A fitted model's guesses for materials that may not exist (not simulated directly):

formula & space group & theory & shear modulus [GPa] \\
\hline
cubic FeHfS & F4̄3m & ML-r2SCAN+rVV10 & 109 \\